Approximate values from a learned model for known or invented materials (not calculations):

With ML-r²SCAN with HSE06's shift, we obtain for amorphous 53.8Al₂O₃–46.2SiO₂ (mol%) (remark: a learned potential made the glass; this method failed a lab check) a predicted Tauc gap of 5.95 eV.
With ML-DFT (r2SCAN), we obtain for a (112̄0)-oriented surface of Mg₂SnO₄ (magnesium orthostannate) (P3̄m1, no. 164) an ionization energy of 6.08 eV.
With ML-r²SCAN+D3, we obtain for amorphous Ge₄₂Se₅₈ (remark: a learned potential made the glass) a formation energy of -0.17 eV/atom.
Calculations on a Zr₂NbSi(111) slab (P4₂/n, no. 86) with ML-DFT (PBEsol) yield a work function of 3.75 eV.
Calculations on Sr4RhGa (C2/c) with ML-DFT (r2SCAN) yield a plasma frequency of 1.97 eV.
With ML-DFT (r2SCAN), we obtain for Ta₂AlC₂ (I4/mmm, no. 139) a formation energy of -0.44 eV per atom.
Calculations on amorphous As₂₄Si₃₀Se₄₆ with ML-hybrid DFT (HSE06) (remark: a learned potential made the glass) yield a predicted gap without tail states of 2.46 eV.
With ML-r²SCAN+rVV10 and PBEsol+U, we obtain for Bi4In2S9 (P-3c1) a static dielectric constant of 41.6.
With ML-r²SCAN, quasi-harmonic to first order, we obtain for Lu₂FeCoNi₂ (P4̄3m, no. 215) a mean linear thermal expansion at 300 K by r2SCAN of 11.8 10⁻⁶/K.
With ML-r²SCAN+rVV10, we obtain for a neutral S vacancy (V(S)) in Ta₂WSe₂S₄ (P3m1, no. 156) (sulfur chemical potential at its upper limit) a formation energy of 3.14 eV.
With ML-DFT (r2SCAN), we obtain for ordered BeGa₁.₂₅Al₀.₇₅O₄ (Pa3̄, no. 205) an electron effective mass of 0.40 electron masses.
With ML-hybrid DFT (HSE06), we obtain for Ac₂LaY₃Nb₄O₁₉ (Pnnm, no. 58) a predicted band gap of 4.47 eV.